# Output of a DFT surrogate for materials that may not exist (not first-principles results)

NaLa6FeSe6 (C2/m)
functional: ML-r2SCAN+rVV10
interband ε_2 at 0.5 eV: 29.7

TiV₄Mo₅ (P4/mmm, no. 123)
functional: ML-r²SCAN
interband ε_2 at 0.5 eV: 84

SrZn₃Al (I4mm, no. 107)
functional: ML-r²SCAN
interband ε_2 at 0.5 eV: 46

CaCu₂Hf (R3̄m, no. 166)
functional: ML-r²SCAN
interband ε_2 at 0.5 eV: 52

ScCo₃Ni (Pm3̄m, no. 221)
functional: ML-r²SCAN
interband ε_2 at 0.5 eV: 63

Hf₅NbRu₆ (Immm, no. 71)
functional: ML-r²SCAN
interband ε_2 at 0.5 eV: 45.4

W₃BC₂ (P6̄m2, no. 187)
functional: ML-r²SCAN
interband ε_2 at 0.5 eV: 14.2

Pd₂PtS₄ (Imma, no. 74)
functional: ML-r²SCAN
interband ε_2 at 0.5 eV: 16.7

Mn₆SiAsP₃ (P6̄m2, no. 187)
functional: ML-r²SCAN
interband ε_2 at 0.5 eV: 57

Ti₃InB (Pm3̄m, no. 221)
functional: ML-r²SCAN
interband ε_2 at 0.5 eV: 11.1

Mn28In11Sb7C15 (Pnma)
functional: ML-r²SCAN
interband ε_2 at 0.5 eV: 52

Zr10RhSb5 (I422)
functional: ML-r²SCAN
interband ε_2 at 0.5 eV: 78

TiNi15Si4 (P4/mmm)
functional: ML-r²SCAN
interband ε_2 at 0.5 eV: 34.8

ZnPtGaGe (C2/m)
functional: ML-r²SCAN
interband ε_2 at 0.5 eV: 46

Au₄Tl₂Si (C2/m, no. 12)
functional: ML-r²SCAN
interband ε_2 at 0.5 eV: 53

Ti3ZnGe3B2 (Cmmm)
functional: ML-r²SCAN
interband ε_2 at 0.5 eV: 48

La₃Pt₇Cu₂ (R3̄m, no. 166)
functional: ML-r²SCAN
interband ε_2 at 0.5 eV: 67

Sc₂OSe (R3m, no. 160)
functional: ML-r²SCAN
interband ε_2 at 0.5 eV: 28.0

HfZrCu₁₂Ni₂ (Pmm2, no. 25)
functional: ML-r²SCAN
interband ε_2 at 0.5 eV: 112

Y₂Ag₃Al₃ (Pmmm, no. 47)
functional: ML-r²SCAN
interband ε_2 at 0.5 eV: 56

InPdRhTe₂ (I4̄m2, no. 119)
functional: ML-r²SCAN
interband ε_2 at 0.5 eV: 46

MnMg₅ (Pmma, no. 51)
functional: ML-r²SCAN
interband ε_2 at 0.5 eV: 100

MgCoPtZn (F4̄3m, no. 216)
functional: ML-r²SCAN
interband ε_2 at 0.5 eV: 50

La₂Co₃Se₂S₄O₄ (P2/m, no. 10)
functional: ML-r²SCAN
interband ε_2 at 0.5 eV: 4.46